Estimated by a model fitted to DFT

compound	theory	interface separation energy [J m-2]
orthorhombic CoGe2(110) with a cubic CoAl(110) overlayer	estimated r²SCAN+rVV10	3.2
tetragonal Sn(100) with a hexagonal WB2(0001) overlayer	estimated r²SCAN+rVV10	3.2
cubic YZn(110) with a monoclinic Ta2Se3(10-1) overlayer	estimated r²SCAN+rVV10	1.7
I4/mmm NbGa3(101) on Im-3m Nb(100)	estimated r²SCAN+rVV10	3.9